Neural-network predictions for known or invented materials (not simulated directly):

formula  space group  case  theory  remark  (+/0) level relative to the valence band maximum [eV]
ZnLa$_{2}$S$_{4}$  Pnma, orthorhombic  Zn self-interstitial  ML-HSE06  further charges may be stable  2.67
Sr6ScAl(BO3)6  R-3  Ni on B's site  ML-r2SCAN with HSE06 band edges  further charges may be stable  1.60
Be$_{3}$In$_{2}$Si$_{6}$O$_{18}$  P6/mcc, hexagonal  Cl at the O position  ML-DD-RSH-CAM  further charges may be stable  6.88
PtGa$_{2}$GeS$_{4}$  P1, triclinic  S vacancy  ML-r2SCAN+rVV10 with HSE06 band edges  further charges may be stable  0.45
RbPt2S3  R-3m  interstitial H  ML-DD-RSH-CAM  further charges may be stable  1.23
Cu$_{2}$MgSiS$_{4}$  Pmn2$_{1}$, orthorhombic  As at the Si position  ML-r2SCAN with HSE06 band edges  further charges may be stable  1.31
MgB$_{9}$N  R$\bar{3}$m, rhombohedral  S at the N position  ML-HSE06  further charges may be stable  2.38
Sc$_{2}$(SeO$_{3}$)$_{2}$(SeO$_{4}$)  P2$_{1}$/c, monoclinic  Cl at the O position  ML-r2SCAN with HSE06 band edges  further charges may be stable  2.65
Sc$_{2}$Os$_{2}$O$_{7}$  C2/m, monoclinic  Os vacancy  ML-r2SCAN with HSE06 band edges  further charges may be stable  0.56
TiSi$_{3}$O$_{8}$  Immm, orthorhombic  Ta at the Ti position  ML-r2SCAN with HSE06 band edges  further charges may be stable  3.32
RaBi$_{2}$O$_{6}$  Cc, monoclinic  O self-interstitial  ML-r2SCAN with HSE06 band edges  further charges may be stable  1.58
barium gadolinium niobate (Ba$_{2}$GdNbO$_{6}$)  Pc, monoclinic  O self-interstitial  ML-HSE06  further charges may be stable  0.86
monoclinic dibarium titanate  -  La at the Ba position  ML-r2SCAN with HSE06 band edges  further charges may be stable  4.74
Ta$_{8}$Ru$_{2}$W$_{3}$O$_{32}$  P$\bar{3}$m1, trigonal  O vacancy  ML-PBE0  further charges may be stable  2.11
Ca3V2O8  R-3m  O vacancy  ML-DD-RSH-CAM  further charges may be stable  5.02
MgMn$_{2}$Te$_{3}$  I4/mmm, tetragonal  Cl at the Te position  ML-HSE06  further charges may be stable  1.10
MgBeSn$_{2}$P$_{4}$  I$\bar{4}$, tetragonal  Fe at the Sn position  ML-r2SCAN with HSE06 band edges  further charges may be stable  0.26
K$_{5}$LaIn$_{2}$P$_{2}$Pt  P2$_{1}$/c, monoclinic  In vacancy  ML-HSE06  further charges may be stable  0.71
Ag3PS4  Pmn21  F on S's site  ML-r2SCAN with HSE06 band edges  further charges may be stable  1.50
diiron trioxide (Fe$_{2}$O$_{3}$)  C2/m, monoclinic  Mn at the Fe position  ML-r2SCAN with HSE06 band edges  further charges may be stable  1.91
zinc metasilicate (ZnSiO$_{3}$)  C2/c, monoclinic  P at the Si position  ML-r2SCAN with HSE06 band edges  further charges may be stable  5.17
SrAgNpS$_{3}$  P2$_{1}$/m, monoclinic  Zr at the Np position  ML-HSE06  further charges may be stable  1.23
germanium disulphide (GeS$_{2}$)  P$\bar{3}$m1, trigonal  P at the Ge position  ML-r2SCAN+rVV10 with HSE06 band edges  further charges may be stable  1.32
BaNbSbO$_{6}$  P$\bar{3}$1c, trigonal  Co at the Nb position  ML-HSE06  further charges may be stable  0.50